# Neural-network predictions for real and hypothetical materials (not first-principles results)

Pd2OsB2 (space group Pnnm) by ML-r²SCAN → bulk resistivity × electron mean free path 15.9 ×10⁻¹⁶ Ω m²
HfScMoIn (space group P4mm) by ML-r²SCAN → bulk resistivity × electron mean free path 14.0 ×10⁻¹⁶ Ω m²